Neural-network predictions for materials that may not exist (not calculations)

GaAs0.5P0.5/In0.6875Al0.3125P grown on In0.4375Ga0.5625As(001) | ML-HSE06+SOC (remark: this method failed a lab check) | conduction band offset (In0.6875Al0.3125P relative to GaAs0.5P0.5): 0.23 eV
VNi2 contact on CdZnTe2(110) | ML-DFT-r2SCAN | specific interface energy γ_i: 1.24 J/m²
TaCo3 on GaN(000-1) | ML-DFT-r2SCAN | specific interface energy γ_i: 2.18 J/m²
monoclinic Sr2V6CoHO17 (No. 4) | ML-r²SCAN+U (remark: without LO-TO splitting) | highest Γ-point phonon frequency: 1965 cm⁻¹